Output of a DFT surrogate for real and hypothetical materials (not first-principles results):

| formula | theory | n-SBH [eV] |
|---|---|---|
| film of Rh(111) on rock salt-type MgO(110) | ML-r2SCAN+rVV10 with HSE06 band edges | 3.37 |
| Pb(001) on LiYF4(112) (scheelite structure) | ML-r2SCAN+rVV10 with HSE06 band edges | 3.77 |
| film of Nb(110) on GeO2(110) (rutile type) | ML-r2SCAN+rVV10 with HSE06 band edges | 0.49 |
| film of Cr(110) on Sr-terminated orthorhombic perovskite-type SrZrO3(101) | ML-r2SCAN+rVV10 with HSE06 band edges | 1.24 |
| film of Mo(110) on bismite-type Bi2O3(−101) | ML-r2SCAN+rVV10 with HSE06 band edges | 1.19 |
| film of Pd(111) on HfO2(001) (baddeleyite type) | ML-r2SCAN+rVV10 with HSE06 band edges | 2.29 |
| film of Pb(001) on SrO-terminated cubic perovskite-type SrTiO3(001) | ML-r2SCAN+rVV10 with HSE06 band edges | 1.38 |
| film of Ru(0001) on ZrO2-terminated cubic perovskite-type BaZrO3(001) | ML-r2SCAN+rVV10 with HSE06 band edges | 1.79 |
| film of CuZn(110) on rock salt-type MgO(001) | ML-r2SCAN+rVV10 with HSE06 band edges | 3.98 |
| RuAl(110) on In2O3(110) (bixbyite structure) | ML-r2SCAN+rVV10 with HSE06 band edges | -0.36 |
| film of Ta(110) on orthorhombic perovskite-type CaTiO3(100) | ML-r2SCAN+rVV10 with HSE06 band edges | 0.01 |
| Pb(001) on ZnO(11−20) (wurtzite structure) | ML-r2SCAN+rVV10 with HSE06 band edges | -0.06 |
| film of V(110) on SiC(10−10) (4H type) | ML-r2SCAN+rVV10 with HSE06 band edges | 1.43 |
| film of Ag(111) on olivine-type Mg2SiO4(100) | ML-r2SCAN+rVV10 with HSE06 band edges | 3.73 |
| film of Zn(0001) on Ga2O3(01−12) (corundum type) | ML-r2SCAN+rVV10 with HSE06 band edges | 0.91 |
| film of Ir(111) on Si-terminated X1 oxyorthosilicate-type La2SiO5(010) | ML-r2SCAN+rVV10 with HSE06 band edges | 2.89 |
| film of Pd(001) on orthorhombic perovskite-type LaInO3(001) | ML-r2SCAN+rVV10 with HSE06 band edges | 2.07 |
| film of La(111) on rhombohedral trifluoride-type AlF3(01−12) | ML-r2SCAN+rVV10 with HSE06 band edges | 2.26 |
| film of Be(0001) on Li-terminated γ-LiAlO2-type LiAlO2(101) | ML-r2SCAN+rVV10 with HSE06 band edges | 3.25 |
| film of Re(0001) on scheelite-type CaWO4(001) | ML-r2SCAN+rVV10 with HSE06 band edges | 1.38 |
| film of Li(110) on bixbyite-type Sc2O3(110) | ML-r2SCAN+rVV10 with HSE06 band edges | 1.05 |
| film of Ti(0001) on X2 oxyorthosilicate-type Y2SiO5(001) | ML-r2SCAN+rVV10 with HSE06 band edges | 2.07 |
| Ag(111) on YTaO4(−111) (M′-fergusonite structure) | ML-r2SCAN+rVV10 with HSE06 band edges | 1.72 |
| CoAl(110) on ScPO4(100) (zircon structure) | ML-r2SCAN+rVV10 with HSE06 band edges | 2.09 |
| film of Ag(001) on rock salt-type KBr(001) | ML-r2SCAN+rVV10 with HSE06 band edges | 2.16 |
| film of CuZn(110) on Si3N4(0001) (α-silicon nitride type) | ML-r2SCAN+rVV10 with HSE06 band edges | 3.96 |
| film of Pd(111) on zircon-type YVO4(100) | ML-r2SCAN+rVV10 with HSE06 band edges | 0.81 |
| film of Sb(0001) on monoclinic tungsten trioxide-type WO3(010) | ML-r2SCAN+rVV10 with HSE06 band edges | 0.17 |
| Ba(110) on Sn-ended SrSnO3(010) (orthorhombic perovskite structure) | ML-r2SCAN+rVV10 with HSE06 band edges | -0.29 |
| Ga(010) on SrF2(110) (fluorite structure) | ML-r2SCAN+rVV10 with HSE06 band edges | 3.83 |
| film of Hf(0001) on calcite-type MgCO3(10−14) | ML-r2SCAN+rVV10 with HSE06 band edges | 2.07 |
| TiAl(101) on Ga2O3(11−20) (corundum structure) | ML-r2SCAN+rVV10 with HSE06 band edges | 0.19 |